Machine-learning estimates, not calculations

* Hf0.5Zr0.5O2 in hafnia's polar orthorhombic form, with Hf and Zr in alternate (001) planes, O interstitial and interstitial Na side by side: ML-HSE06 (remark: shallow levels aren't counted) -1/-3 charge-state transition energy above the VBM 5.47 eV